Machine-learning estimates, not calculations

compound	symmetry	system	theory	remark	result
4H-SiC	-	manganese-fluorine pair (Mn_i–F_i)	surrogate HSE	shallow levels aren't counted	(+/0) CTL above the VBM 1.57 eV
ferroelectric orthorhombic HfO2	-	tungsten-tungsten pair (W_Hf–W_Hf)	ML-predicted HSE	-	pairing energy (Fermi level at the host's own trapped hole's level, positive if bound) -0.26 eV
w-AlN	-	magnesium-lanthanum pair (Mg_Al–La_Al)	ML-HSE	-	pairing energy ((La_Al-Mg_Al) (q = +1) from La_Al (q = +1) + Mg_Al (q = 0), positive if bound) 0.52 eV
cubic BN	-	nitrogen-germanium pair (N_i–Ge_B)	surrogate HSE	shallow levels aren't counted	(+/0) CTL above the VBM 1.96 eV
α-GaN	-	fluorine-yttrium pair (F_i–Y_Ga)	ML-predicted HSE	-	pairing energy (Fermi level in the middle of the gap, positive if bound) 0.76 eV
theta-Al2O3	C2/m	vacancy of O next to interstitial Co	ML-HSE	-	pairing energy ((Vac_O-Co_i) (q = +4) from Vac_O (q = +2) + Co_i (q = +2), positive if bound) -1.67 eV
beta-Ga2O3	C2/m	Mo on Ga's site next to Ti on Ga's site	ML-predicted HSE	shallow levels aren't counted	(+/0) CTL above the VBM 3.53 eV
zincblende InP	-	vacancy-strontium pair (Vac_In–Sr_In)	surrogate HSE	-	pairing energy ((Sr_In-Vac_In) (q = +1) from Sr_In (q = +1) + Vac_In (q = 0), positive if bound) 1.57 eV
alpha-quartz SiO2	P3_221, #154	silicon-sulfur pair (Si_i–S_O)	estimated HSE	shallow levels aren't counted	(0/-) CTL above the VBM 6.29 eV
c-Si	-	hydrogen-phosphorus pair (H_i–P_Si)	estimated HSE	-	pairing energy (Fermi level at the conduction band minimum, positive if bound) 0.95 eV
bromellite (BeO)	-	titanium-tellurium pair (Ti_Be–Te_O)	ML-HSE	shallow levels aren't counted	(+/0) CTL above the VBM 5.22 eV
rutile SnO2	-	calcium-silver pair (Ca_Sn–Ag_Sn)	surrogate HSE	-	pairing energy (neutral defects, positive if bound) 1.39 eV